These calculated values have been blurred a little, so none is exact.

With approximate PBE0, the transition level above valence band (+1/0) for V_B in BN (boron nitride) (F4̄3m, No. 216) is 0.01 eV.
The entry for the (Mg_Zr–Ge_Zr) defect complex in baddeleyite (zirconia) records the approximate DFT (r2SCAN) transition level above valence band (-2/-4) as 3.82 eV.
As for Mg diffusing interstitially in α-quartz germanium dioxide (P3₁21, No. 152, doubly positive), the migration barrier (along [0 0 1]) with approximate DFT (r2SCAN) comes out at about 0.4 eV.
Going by approximate hybrid DFT (HSE06), the energy relative to the main interface site (in place of Ge, in the second atomic layer of Si0.5Ge0.5) for Se in place of Ge or Si at the interface of Si0.5Ge0.5 on Si(001) (1.69×10¹⁴ per cm²) (remark: the alloy is an ordered stand-in) should be about -0.01 eV.
Note that the approximate DFT (r2SCAN) lowest energy found relative to the nearest pair (charge 0, 3.22 Å apart) for the (Zn_Al–Cl_O) defect complex in α-alumina (R3̄c, No. 167) is 0.63 eV.
Estimated segregation energy from the bulk for substitutional Ga on Si site 1 (3 Ge and 1 Si neighbors) in layer 3 of the a-Ti₀.₅₀(Si,Ge)0.50/Si₀.₅Ge₀.₅ interface (sample 17) (approximate r2SCAN (VASP, relaxed, k points: 4)): -0.11 eV.
Question: For Ti migration by the interstitial mechanism in ZnTe (F-43m, zinc-blende, charge +2, unpaired electrons: 2), what is the migration barrier (in all three dimensions) in approximate DFT (r2SCAN)? Answer: 0.70 eV.
For C diffusing interstitially in zincblende boron arsenide (F4̄3m, No. 216, net charge 0, unpaired electrons: 2) (remark: If the spin changes on the way, to 0 unpaired electrons, the barrier in r2SCAN could be as low as 0.84 eV; If the spin changes on the way, to 0 unpaired electrons, the barrier in HSE06 could be as low as 0.78 eV), the migration barrier (in all three dimensions) at the approximate hybrid DFT (HSE06) level of theory is about 0.90 eV.
In the approximate DFT (r2SCAN) description of Pb in Co at 500 K, the segregation energy at the deepest site is about -1.35 eV.
The predicted migration barrier (within the (0 0 1) plane) for the N–vacancy pair moving on the O sublattice in hexagonal lanthanum oxide (P3̄m1, No. 164, singly positive), using approximate DFT (r2SCAN), is about 0.54 eV.
At the approximate DFT (r2SCAN) level, the migration barrier (along [1 0 0]) for W diffusing interstitially in polar orthorhombic hafnium oxide (Pca2₁, No. 29, doubly positive) is 2.94 eV.
The entry for Ti diffusing interstitially in diamond-cubic silicon (Fd3̄m, No. 227, net charge 0, unpaired electrons: 2) records the approximate DFT (r2SCAN) migration barrier (in all three dimensions) as 2.12 eV.
